Machine-learning estimates for real and hypothetical materials:

crystal; functional; remark; work of interfacial separation [J/m2]
Sm(0001) (P63/mmc)/LaMg(100) (Pm-3m) junction; ML-r²SCAN+rVV10; this method failed a lab check; 1.7